Approximate values from a learned model for possibly hypothetical materials.

R-3m YOF(0001) on P212121 BaGeO3(001)
functional: ML-r2SCAN+rVV10
remark: this method failed a lab check
ideal work of separation (W$_{sep}$): 0.58 J/m^2

bilayer NbNiSe2
functional: ML-r2SCAN+rVV10
remark: this method failed a lab check
work of adhesion (W$_{ad}$): 0.372 J/m^2

Y6ZrScIn12Hg2Ru2 (P-3m1)
functional: ML-DFT (r2SCAN)
ω$_p$: 2.70 eV

Al2AsN (I-42d), (100) surface, from the bulk band edges
functional: ML-hybrid DFT (HSE06)
E$_{vac}$ − E$_{VBM}$: 5.73 eV